Surrogate-model predictions

cubic diamond (C), F_i–V_C; surrogate hybrid DFT (HSE06); binding energy (positive if they attract) (v_C(0) + F_i(-1) → v_C–F_i(-1)): 4.2 eV
theta-Al2O3 (C2/m), Sr on Al's site next to interstitial Mn; estimated hybrid DFT (HSE06) (remark: shallow levels aren't counted); transition level above valence band (0/-1): 4.9 eV
rutile GeO2, migration of the Te interstitial, +6 charge state; estimated hybrid DFT (HSE06); migration barrier: 2.36 eV
4H-SiC (P63mc), Cr on C's site next to Ti on C's site; ML-hybrid DFT (HSE06); binding energy (positive if they attract) (Cr_C(0) + Ti_C(0) → Cr_C–Ti_C(0)): 0.38 eV
rutile SnO2 (P42/mnm), F on O's site next to La on Sn's site; ML-predicted hybrid DFT (HSE06) (remark: shallow levels aren't counted); transition level below conduction band (+2/+1): 2.76 eV
monoclinic InGaZnO4 (No. 10), Zn_Ga–La_Ga, modeled as an ordered alloy; ML-estimated hybrid DFT (HSE06); binding energy (positive if they attract) (La_Ga(+1) + Zn_Ga(0) → La_Ga–Zn_Ga(+1)): 0.42 eV
tetragonal ZrO2, migration of the Ag interstitial, +1 charge state; estimated hybrid DFT (HSE06); migration barrier: 1.65 eV
cubic In2O3, Lu_In–Ca_In; estimated hybrid DFT (HSE06) (remark: shallow levels aren't counted); transition level above valence band (+1/0): 0.41 eV
monoclinic Ga2O3, La_Ga–Cu_Ga; ML-estimated hybrid DFT (HSE06) (remark: shallow levels aren't counted); transition level above valence band (+2/+1): 0.37 eV
CaF2 (Fm-3m), N migration by the vacancy mechanism, fluorite-type, on F's site, paired with a vacancy of F, charge +1; surrogate DFT (r2SCAN); migration barrier: 1.28 eV
alpha-quartz SiO2 (P3221), vacancy of O next to interstitial Na; ML-predicted hybrid DFT (HSE06); binding energy (positive if they attract) (v_O(0) + Na_i(+1) → v_O–Na_i(+1)): -0.02 eV
cubic Sc2O3 (Ia-3), B on Sc's site next to Ge on Sc's site; surrogate hybrid DFT (HSE06); binding energy (positive if they attract) (between neutral defects): 0.67 eV
rhombohedral LiTaO3, migration of the Pd interstitial, +2 charge state; estimated DFT (r2SCAN); migration barrier: 1.84 eV
2H-MoS2 (P63/mmc), B on Mo's site next to W on Mo's site; surrogate hybrid DFT (HSE06) (remark: shallow levels aren't counted); transition level below conduction band (-1/-2): 0.78 eV
diamond cubic Si (Fd-3m), interstitial N next to interstitial vanadium (V, which isn't a vacancy); ML-estimated hybrid DFT (HSE06) (remark: shallow levels aren't counted); transition level above valence band (+1/0): 0.7 eV
β-Si3N4, Li_i–Mg_Si; surrogate hybrid DFT (HSE06) (remark: shallow levels aren't counted); transition level above valence band (-1/-3): 5.76 eV